At the ML-DFT (r2SCAN) level, Ca2RhCuGa4 (Amm2) shows a bulk modulus B of 67 GPa.
According to ML-DFT (r2SCAN), AuCu5Ga2MgO9 (P2_1/c) has a bulk modulus B of 155 GPa.
At the ML-r2SCAN+rVV10 level, Ba2YGeTe5 (Cmc21) shows a bulk modulus B of 32.6 GPa.
According to ML-r2SCAN+rVV10, CsPt3In2Mg2 (P4mm) has a bulk modulus B of 33.8 GPa.